At the ML-r2SCAN level, a-SiO2/(La,Ta)O_x/a-HfO2 (La:Ta = 50:50 in the interlayer) (remark: a learned potential made the glass; this method failed a lab check; the HfO2 is largely crystalline) shows a ΔVt of -0.363 V.
According to ML-r2SCAN, the amorphous SiO2/HfO2 interface modified by a layer of tungsten oxide (remark: a learned potential made the glass; this method failed a lab check; the HfO2 is largely crystalline) has a ΔVt of -0.222 V.
At the ML-r2SCAN level, a-SiO2/(Bi,Sr)O_x/a-HfO2 (Bi:Sr = 75:25 in the interlayer) (remark: a learned potential made the glass; this method failed a lab check; the HfO2 is largely crystalline) shows a ΔVt of -0.902 V.
According to ML-r2SCAN, amorphous SiO2/HfO2 with an oxide layer of 75% Zr and 25% Ti (remark: a learned potential made the glass; this method failed a lab check; the HfO2 is largely crystalline) has a ΔVt of -0.063 V.
According to ML-r2SCAN, a-SiO2/(Pm,In)O_x/a-HfO2 (Pm:In = 75:25 in the interlayer) (remark: a learned potential made the glass; this method failed a lab check; the HfO2 is largely crystalline) has a ΔVt of -0.462 V.
According to ML-r2SCAN, a-SiO2/(W,Te)O_x/a-HfO2 (W:Te = 75:25 in the interlayer) (remark: a learned potential made the glass; this method failed a lab check; the HfO2 is largely crystalline) has a ΔVt of -0.541 V.
According to ML-r2SCAN, (B,Sc)O_x-inserted amorphous SiO2/HfO2 at a cation dose of 10.9×10¹⁴ cm⁻² (50% B, 50% Sc) (remark: a learned potential made the glass; this method failed a lab check; the HfO2 is largely crystalline) has a ΔVt of -0.173 V.
At the ML-r2SCAN level, a-SiO2/(Pr,Y)O_x/a-HfO2 (Pr:Y = 75:25 in the interlayer) (remark: a learned potential made the glass; this method failed a lab check; the HfO2 is largely crystalline) shows a ΔVt of -0.572 V.
At the ML-r2SCAN level, a-SiO2/(Ca,Ga)O_x/a-HfO2 (Ca:Ga = 75:25 in the interlayer) (remark: a learned potential made the glass; this method failed a lab check; the HfO2 is largely crystalline) shows a ΔVt of -0.661 V.
At the ML-r2SCAN level, a-SiO2/(Mo,Mg)O_x/a-HfO2 (Mo:Mg = 50:50 in the interlayer) (remark: a learned potential made the glass; this method failed a lab check; the HfO2 is largely crystalline) shows a ΔVt of -0.240 V.
At the ML-r2SCAN level, a-SiO2/(Cs,Ba)O_x/a-HfO2 (Cs:Ba = 75:25 in the interlayer) (remark: a learned potential made the glass; this method failed a lab check; the HfO2 is largely crystalline) shows a ΔVt of -2.076 V.
According to ML-r2SCAN, a-SiO2/(Ac,Be)O_x/a-HfO2 (Ac:Be = 75:25 in the interlayer) (remark: a learned potential made the glass; this method failed a lab check; the HfO2 is largely crystalline) has a ΔVt of -0.493 V.